Machine-learning estimates for real and hypothetical materials (not first-principles results):

Calculations on BaAgScSe3 (P21/m) (calculated at 300 K) with ML-r²SCAN+rVV10 yield a lattice thermal conductivity without isotope scattering of 1.5 W/m·K.

With ML-DFT (r2SCAN), we obtain for Ba2ScGaS5 (Cmc21) (calculated at 300 K) a lattice thermal conductivity without isotope scattering of 2.5 W/m·K.